# Learned estimates of DFT results (not first-principles results)

| Crystal | Symmetry | Theory | Result |
|---|---|---|---|
| RbNpVO6 | C2, No. 5 | ML-r²SCAN+U | mh 31.2 m_0 |
| C4H20Br4CoN2O4 | P-1, No. 2 | ML-r²SCAN+U+rVV10 | mh 10.5 m_0 |
| Cr3MoO6 | R3, No. 146 | ML-r²SCAN+U | mh 6.2 m_0 |
| Sr3Rh2WO9 | P-3m1, No. 164 | ML-r²SCAN+U | mh 2.37 m_0 |
| K2LiFe3F12 | R-3m | ML-r2SCAN meta-GGA | mh 7.3 m_0 |
| Sr2ScSbO6 | Amm2 | ML-r2SCAN meta-GGA | mh 1.92 m_0 |
| C4H10IHfS | P21/c | ML-r²SCAN+rVV10 | mh 5.8 m_0 |
| ScSiO3 | P-62c, No. 190 | ML-r2SCAN meta-GGA | mh 1.69 m_0 |
| Fr2K2ZnSnAt6Br4 | Fm-3m, No. 225 | ML-r²SCAN+rVV10 | mh 0.93 m_0 |
| Al3ZrCN3 | Pmn21 | ML-r²SCAN+rVV10, without spin-orbit coupling, averaged at 300 K, over all directions | avg. mh* 1.42 m_0 |
| Rb4CaF6 | R-3c, No. 167 | ML-r2SCAN meta-GGA | mh 25.1 m_0 |
| CeCuF6 | Fm-3m, No. 225 | ML-r²SCAN+U | mh 1.90 m_0 |
| Rb3Al2P3 | P21/m | ML-r²SCAN+rVV10 | mh 1.59 m_0 |
| LaCr(PO4)2 | P2, No. 3 | ML-r²SCAN+U | mh 10.9 m_0 |
| Rb2Ni3Sn10Te5S15 | P-4m2 | ML-r²SCAN+rVV10 | mh 2.15 m_0 |
| K2WI4O14 | Cm, No. 8 | ML-r2SCAN meta-GGA | mh 3.6 m_0 |
| C2H4CuN8O2 | P-1 | ML-r²SCAN+rVV10 | mh 9.7 m_0 |
| C8H8Se4 | P21/c, No. 14 | ML-r²SCAN+rVV10 | mh 2.42 m_0 |
| MgSnAsP | Cc, No. 9 | ML-r²SCAN+rVV10 | mh 0.48 m_0 |
| Sr2YCr3AgO12 | C2, No. 5 | ML-r²SCAN+U | mh 9.3 m_0 |
| Ba3Ca2B4Au6O20 | I41/a, No. 88 | ML-r2SCAN meta-GGA | mh 8.1 m_0 |
| BaMgCdTe3 | Cmcm, No. 63 | ML-r2SCAN meta-GGA | mh 0.65 m_0 |
| K2TiBr5Cl | Pnma, No. 62 | ML-r²SCAN+rVV10 | mh 1.89 m_0 |
| B12H10N2S2 | P21, No. 4 | ML-r²SCAN+rVV10 | mh 5.4 m_0 |
| TlNbO4 | Cc, No. 9 | ML-r²SCAN+rVV10 | mh 2.57 m_0 |
| RuCo2F4 | R3m | ML-r2SCAN meta-GGA | mh 7.5 m_0 |
| CsRb2MgBr5 | I4/mcm, No. 140 | ML-r²SCAN+U+rVV10 | mh 3.5 m_0 |
| KSbSeS | P1, No. 1 | ML-r²SCAN+rVV10 | mh 1.13 m_0 |
| CsNa2InO3 | C2/m, No. 12 | ML-r2SCAN meta-GGA | mh 6.2 m_0 |
| YPdF7 | P21/c | ML-r2SCAN meta-GGA | mh 11.4 m_0 |
| Sr8Ga4Pb2O15 | P43, No. 78 | ML-r²SCAN+U | mh 2.09 m_0 |
| Be3Zn3P4 | Pm, No. 6 | ML-HSE06 with spin-orbit coupling where it matters, averaged at 300 K, over all directions | average hole effective mass (HSE06) 0.37 m_0 |